Estimates, from a fitted model

# ML-estimated room-temperature thermal conductivity [W m⁻¹ K⁻¹]; ML-estimated bulk modulus B [GPa]; ML-estimated volume per atom [Å^3]; ML-estimated formation enthalpy [eV/atom]
Zr0.82Ti0.18CoSb: 11.4, 133, 18.30, -0.76
Co2S3: 7.7, 104, 14.78, -0.53
Mg2Ge0.73Si0.27: 3.90, 54, 21.6, -0.33
triclinic WBr4O [P-1, No. 2]: 1.01, 15.2, 27.3, -0.96
Hf3Ru3Sb4: 3.09, 148, 19.33, -0.62
Ti0.95Zr0.05C0.91: 35.8, 239, 10.80, -0.97
cubic KPrTi2S6 [Pm-3m, No. 221]: 0.76, 51, 22.1, -1.73
ZnAl1.94Fe0.06O4: 10.4, 208, 9.52, -3.03